Surrogate-model predictions

compound & symmetry & case & method & remark & result \\
\hline
alpha-Al2O3 & R-3c & interstitial Cu next to Be on the Al sublattice & ML-estimated HSE06 & - & binding energy (positive if they attract) (Fermi level at the valence band's top) -0.22 eV \\
o-HfO2 & Pca21 & complex of C at a Hf site and Fe at a Hf site & ML-HSE06 & - & equilibrium binding energy at the conduction band's bottom -0.73 eV \\
alpha-GaN & - & nearest-neighbor pair of interstitial N and a K interstitial & ML-predicted HSE06 & - & binding energy in the neutral charge state 1.79 eV \\
4H-SiC & - & Cl_C-Be_i pair & ML-estimated HSE06 & - & binding energy (positive if they attract) (Fermi level at mid-gap) -0.17 eV \\
bixbyite In2O3 & - & one La atom in place of a host In atom in the first coordination shell of the Al_In substitutional defect & estimated HSE06 & - & E_B (neutral) 0.16 eV \\
wurtzite AlN & P63mc & nearest-neighbor pair of lutetium in place of one aluminum atom and carbon on the nitrogen site & ML-predicted HSE06 & shallow levels aren't counted & transition level above valence band (0/-1) 2.3 eV \\
silicon-I & - & substitutional tin neighboring vanadium at an interstitial site & ML-HSE06 & shallow levels aren't counted & (+2/+1) level's depth below the conduction band minimum 0.74 eV \\